Estimated by a model fitted to DFT

An oxygen vacancy adjacent to barium on the gallium site in monoclinic Ga₂O₃ was studied in ML-HSE (remark: shallow levels aren't counted), where its (+/-) transition level above the valence band equals 3.51 eV.
Within ML-HSE, scandium on the yttrium site adjacent to beryllium on the yttrium site in cubic Y₂O₃ in Ia3̄ (remark: shallow levels aren't counted) is found to have a (2-/3-) triple acceptor level above the valence band of 5.63 eV.
An iron interstitial adjacent to zinc on the silicon site in α-quartz SiO₂ in P3₂21 was studied in ML-estimated HSE (remark: shallow levels aren't counted), where its (-/2-) double acceptor level above the valence band equals 6.88 eV.
Lu on Al's site next to Mo on Al's site in α-Al2O3 in R-3c was studied in ML-HSE (remark: shallow levels aren't counted), where its (3+/2+) triple donor level above the valence band equals 1.65 eV.
Within ML-estimated HSE, Fe on Zr's site next to interstitial O in monoclinic ZrO2 in P21/c (remark: shallow levels aren't counted) is found to have a (0/-) acceptor level above the valence band of 1.51 eV.
A hydrogen interstitial adjacent to carbon on the hafnium site in monoclinic HfO₂ in P2₁/c was studied in ML-estimated HSE (remark: shallow levels aren't counted), where its (2+/+) double donor level above the valence band equals 0.41 eV.
Te on F's site next to Y on Ca's site in CaF2 in Fm-3m was studied in estimated HSE (remark: shallow levels aren't counted), where its (4+/3+) transition level above the valence band equals 1.83 eV.
Lithium on the aluminum site adjacent to carbon on the aluminum site in w-AlN was studied in surrogate HSE (remark: shallow levels aren't counted), where its (-/3-) transition level above the valence band equals 5.08 eV.
A carbon interstitial adjacent to silicon on the gallium site in wurtzite GaN in P6₃mc was studied in estimated HSE (remark: shallow levels aren't counted), where its (+/0) donor level above the valence band equals 2.32 eV.
Within ML-estimated HSE, tin on the silicon site adjacent to carbon on the silicon site in β-Si₃N₄ (remark: shallow levels aren't counted) is found to have a (2-/4-) transition level above the valence band of 4.82 eV.
Within surrogate HSE, a potassium interstitial adjacent to niobium on the magnesium site in periclase (MgO) (remark: shallow levels aren't counted) is found to have a (2+/+) double donor level above the valence band of 4.91 eV.
Lutetium on the boron site adjacent to carbon on the nitrogen site in h-BN was studied in surrogate HSE (remark: shallow levels aren't counted), where its (+/0) donor level above the valence band equals 1.68 eV.
Within ML-HSE, zinc on the titanium site adjacent to magnesium on the titanium site in anatase TiO₂ in I4₁/amd (remark: shallow levels aren't counted) is found to have a (2-/4-) transition level above the valence band of 1.54 eV.
Tin on the zirconium site adjacent to aluminum on the silicon site in ZrSiO₄ in I4₁/amd was studied in ML-predicted HSE (remark: shallow levels aren't counted), where its (-/3-) transition level above the valence band equals 5.35 eV.
Within ML-HSE, Ga on Hf's site next to Li on Zr's site in HfZrO4 in Pc (an ordered alloy) (remark: shallow levels aren't counted) is found to have a (2-/4-) transition level above the valence band of 1.96 eV.
Within ML-estimated HSE, titanium on the silicon site adjacent to silver on the silicon site in zircon-type HfSiO₄ (remark: shallow levels aren't counted) is found to have a (2+/+) double donor level above the valence band of 0.06 eV.
A hydrogen interstitial adjacent to a beryllium interstitial in zinc blende ZnS was studied in surrogate HSE (remark: shallow levels aren't counted), where its (3+/+) transition level above the valence band equals 0.76 eV.
Within ML-estimated HSE, vanadium on the silicon site adjacent to beryllium on the silicon site in 4H-SiC (remark: shallow levels aren't counted) is found to have a (0/-) acceptor level above the valence band of 0.65 eV.
Sodium on the zinc site adjacent to sodium on the zinc site in B4 ZnO was studied in estimated HSE (remark: shallow levels aren't counted), where its (-/2-) double acceptor level above the valence band equals 0.49 eV.
Within ML-estimated HSE, a fluorine interstitial adjacent to yttrium on the cerium site in ceria (CeO₂) (remark: shallow levels aren't counted) is found to have a (-/2-) double acceptor level above the valence band of 1.24 eV.
Within estimated HSE, a lanthanum vacancy adjacent to sulfur on the oxygen site in hexagonal La₂O₃ (remark: shallow levels aren't counted) is found to have a (+/-) transition level above the valence band of 2.6 eV.
An oxygen self-interstitial adjacent to rhenium on the indium site in bixbyite In₂O₃ was studied in ML-predicted HSE (remark: shallow levels aren't counted), where its (2+/+) double donor level above the valence band equals 1.78 eV.
Zinc at a substitutional site adjacent to silver at a substitutional site in α-Ge was studied in ML-HSE (remark: shallow levels aren't counted), where its (2-/3-) triple acceptor level above the valence band equals 0.7 eV.
Within ML-predicted HSE, a nitrogen interstitial adjacent to niobium on the gallium site in zinc blende GaSb in F4̄3m (remark: shallow levels aren't counted) is found to have a (+/-) transition level above the valence band of 0.17 eV.